According to ML-r2SCAN+rVV10, S7Sc2SiY2 (Pnma) has a me* of 0.94 m0.
At the ML-DFT (r2SCAN) level, AgIrY2 (111) (P4/mmm) shows an electron work function of 3.24 eV.
At the ML-hybrid DFT (HSE06) level, GaHfO5Sc (Cm) shows an estimated Eg of 5.64 eV.
According to ML-HSE06 with spin–orbit coupling, a Si1−xGex (x = 0.84375)/Zn0.4375Cd0.1875Mg0.375S heterostructure (substrate: Si(110)) (remark: this method failed a lab check) has a valence band lineup (Si0.15625Ge0.84375 measured from Zn0.4375Cd0.1875Mg0.375S) of 2.46 eV.
At the ML-r2SCAN+rVV10 level, CsCd5Cl11 (2L) (remark: this method failed a lab check) shows an interfacial work of separation of 0.262 J/m².
At the ML-DFT (r2SCAN) level, Cs2H4Hg (013) (Fddd) shows a surface energy σ of 0.13 J/m².
According to ML-r2SCAN+rVV10, I5PbRb3 (Pbca) (remark: without LO-TO splitting) has a highest optical phonon frequency at Γ of 122 cm^-1.
According to ML-r2SCAN with HSE06's shift, amorphous Y63Ta21Ti16 oxide (remark: a learned potential made the glass; this method failed a lab check) has an estimated Tauc gap of 4.61 eV.
According to an ML model of a dielectric-dependent hybrid with spin–orbit coupling, YInO3/LaAl0.5Sc0.5O3 on LaIn0.5Lu0.5O3(001) (remark: this method failed a lab check) has a conduction band lineup (LaAl0.5Sc0.5O3 measured from YInO3) of 1.37 eV.
According to ML-r2SCAN+rVV10, amorphous Zr94Ba6 oxynitride with 13% N (remark: a learned potential made the glass) has a Young's modulus E of 132 GPa.
According to ML-DD-RSH-CAM, Fe on Al's site in AgAlO2 (Pna21) (remark: further charges may be stable) has a transition level ε(+/0) measured from the VBM of 0.94 eV.
At the ML-r2SCAN+rVV10 level, Fr2I6Pu (Fm-3m) shows a me* of 5.7 m0.
According to ML-DFT (r2SCAN), Hf15O32Sn (Im-3m) has a formation energy from the elements of -3.62 eV/atom.
At the ML-DFT (r2SCAN) level, TaC on H-terminated diamond(001) shows an interfacial energy of 2.62 J/m².
At the ML-PBEsol+U level, AlInNi2O5 (Cmcm) shows an ε(0) of 12.5.
According to ML-r2SCAN+rVV10, CuH5W2C8O2 (P3m1) has a me* of 0.94 m0.